Output of a DFT surrogate for real and hypothetical materials

We ran ML-r2SCAN on a dilute P dopant in niobium (Nb) (P6$_3$/mmc, no. 194) and found that its solution energy relative to the elemental solute is -1.47 eV.

When the Al$_{0.6875}$Ga$_{0.3125}$Sb–AlSb heterointerface grown on GaAs(001) is calculated with ML-HSE06 + SOC (remark: this method failed a lab check), the CBO (AlSb − Al$_{0.6875}$Ga$_{0.3125}$Sb) is -0.07 eV.